Machine-learning estimates, not calculations

- zinc-blende InP, Mn_In–V_In pair, q = -4: surrogate r2SCAN hopping barrier for long-range diffusion 1.76 eV
- orthorhombic Si2N2O, As on interstitial sites carrying total charge +3: estimated r2SCAN migration energy 1.02 eV
- Y2O3 (space group Ia-3), Cl hopping via vacancies, bixbyite, on O's site, paired with a vacancy of O, charge -1: ML-estimated HSE06 migration barrier 2.91 eV
- rhombohedral LiTaO3, -1 state of B atom at an interstitial site: ML-predicted r2SCAN migration barrier 1.29 eV